A fitted model's guesses for possibly hypothetical materials (not calculations)

cubic Bi-Pd compound BiPd [Fm3̄m]; ML-r2SCAN; solar absorptance at zero transmittance: 25 %
tetragonal SiCuMnCo [P4mm]; ML-r2SCAN; solar absorptance at zero transmittance: 45 %
hexagonal lanthanum palladium gallium germanide LaPd₃GaGe [P6̄m2]; ML-r2SCAN; solar absorptance at zero transmittance: 40 %
tetragonal zirconium titanium vanadium oxide Zr₆Ti₅V₃O₁₀ [I4̄m2]; ML-r2SCAN; solar absorptance at zero transmittance: 48 %